Estimated by a model fitted to DFT

At the ML-r2SCAN+rVV10 level, a film of ZrRu (100) [Pm-3m] on WO<sub>3</sub> (001) [P4/nmm] (remark: this method failed a lab check: work of separation) shows a W<sub>sep</sub> of 2.76 J m⁻².

At the ML-r2SCAN+rVV10 level, Fm-3m HgPo(100) on Fm-3m HoS(100) shows a W<sub>sep</sub> of 1.29 J m⁻².